compound & space group & functional & result \\
\hline
Sr2NbO3N & Cmc21 & ML-r2SCAN & ion-clamped dielectric constant 4.9 \\
Ge$_{8}$Si$_{15}$CS$_{48}$ & P1 & ML-r2SCAN & clamped-ion permittivity ε$_{∞}$ computed with the r2SCAN functional 5.1 \\
Zn$_{3}$Ga$_{2}$Se$_{3}$F$_{24}$ & P$\bar{1}$ & ML-HSE06 & ion-clamped dielectric constant 2.3 \\
LaYSiS5 & C2/c & ML-r2SCAN & clamped-ion permittivity ε$_{∞}$ computed with the r2SCAN functional 5.7 \\